# Learned estimates of DFT results (not first-principles results)

1. CuCsBiO4 in Cccm, at 300 K: ML-DFT (r2SCAN) isotope-pure lattice thermal conductivity (LTC) 2.93 W/(m·K)
2. tetragonal Ca$_2$MgZnO$_4$ in I4/mcm: ML-DFT (r2SCAN) average LTC at room temperature excluding isotope scattering, from r2SCAN Boltzmann transport calculations 5.1 W/(m·K)
3. Li2MgGeTe4 in I-4: ML-r²SCAN+rVV10 average LTC at room temperature excluding isotope scattering, from r2SCAN Boltzmann transport calculations 3.16 W/(m·K)
4. KBaBiCrO7 in Ama2: ML-DFT (r2SCAN) average LTC at room temperature excluding isotope scattering, from r2SCAN Boltzmann transport calculations 0.91 W/(m·K)
5. C15H19NO3 in P21, temperature: 300: ML-DFT (r2SCAN) average LTC at room temperature excluding isotope scattering, from r2SCAN Boltzmann transport calculations 1.30 W/(m·K)
6. monoclinic AgSc(SeO$_4$)$_2$ in C2/m, at 300 K: ML-DFT (r2SCAN) isotope-pure lattice thermal conductivity (LTC) 1.03 W/(m·K)
7. tetragonal CdAl$_2$GeN$_4$ in I$\bar{4}$, temperature: 300: ML-DFT (r2SCAN) average LTC at room temperature excluding isotope scattering, from r2SCAN Boltzmann transport calculations 46 W/(m·K)
8. orthorhombic Mg$_5$Se$_3$S$_2$ in Immm, at 300 K: ML-r²SCAN+rVV10 isotope-pure lattice thermal conductivity (LTC) 5.9 W/(m·K)
9. monoclinic Ba$_2$YAsO$_6$ in P2$_1$/m, at 300 K: ML-DFT (r2SCAN) isotope-pure lattice thermal conductivity (LTC) 2.61 W/(m·K)
10. trigonal NaLiZnTe$_2$ in P3m1, at 300 K: ML-r²SCAN+rVV10 isotope-pure lattice thermal conductivity (LTC) 1.90 W/(m·K)
11. tetragonal LaOH in P4/nmm, temperature: 300: ML-DFT (r2SCAN) average LTC at room temperature excluding isotope scattering, from r2SCAN Boltzmann transport calculations 12.5 W/(m·K)
12. trigonal PbCrPaO$_6$ in P312, at 300 K: ML-DFT (r2SCAN) isotope-pure lattice thermal conductivity (LTC) 8.6 W/(m·K)
13. orthorhombic Li$_4$IBrCl$_2$ in Pmn2$_1$, at 300 K: ML-r²SCAN+rVV10 isotope-pure lattice thermal conductivity (LTC) 1.99 W/(m·K)
14. monoclinic LuSc$_3$O$_6$ in P2$_1$/m: ML-r²SCAN+rVV10 average LTC at room temperature excluding isotope scattering, from r2SCAN Boltzmann transport calculations 6.5 W/(m·K)
15. monoclinic Ge$_4$TeS$_3$ in Pm, at 300 K: ML-r²SCAN+rVV10 isotope-pure lattice thermal conductivity (LTC) 2.53 W/(m·K)
16. orthorhombic BaTiWO$_6$ in Pmc2$_1$: ML-DFT (r2SCAN) average LTC at room temperature excluding isotope scattering, from r2SCAN Boltzmann transport calculations 2.32 W/(m·K)
17. triclinic Sr$_2$Ga$_2$SnO$_7$ in P$\bar{1}$: ML-DFT (r2SCAN) average LTC at room temperature excluding isotope scattering, from r2SCAN Boltzmann transport calculations 3.3 W/(m·K)
18. triclinic Al$_4$ZnCd$_3$Te$_8$O$_2$ in P$\bar{1}$: ML-r²SCAN+rVV10 average LTC at room temperature excluding isotope scattering, from r2SCAN Boltzmann transport calculations 2.09 W/(m·K)
19. Mg4MnTiO8 in P2/m, at 300 K: ML-r²SCAN+U isotope-pure lattice thermal conductivity (LTC) 14.2 W/(m·K)
20. orthorhombic Np$_3$S$_5$ in Pnma, temperature: 300: ML-DFT (r2SCAN) average LTC at room temperature excluding isotope scattering, from r2SCAN Boltzmann transport calculations 1.92 W/(m·K)
21. Y2I3Cl3 in P-6: ML-DFT (r2SCAN) average LTC at room temperature excluding isotope scattering, from r2SCAN Boltzmann transport calculations 0.71 W/(m·K)
22. Ca4Al2AgSbO10 in P-1, at 300 K: ML-DFT (r2SCAN) isotope-pure lattice thermal conductivity (LTC) 2.40 W/(m·K)
23. rhombohedral CoScIn$_2$O$_6$ in R3, at 300 K: ML-r²SCAN+U isotope-pure lattice thermal conductivity (LTC) 12.5 W/(m·K)
24. monoclinic MgTh$_2$Se$_5$ in C2/c, at 300 K: ML-DFT (r2SCAN) isotope-pure lattice thermal conductivity (LTC) 1.26 W/(m·K)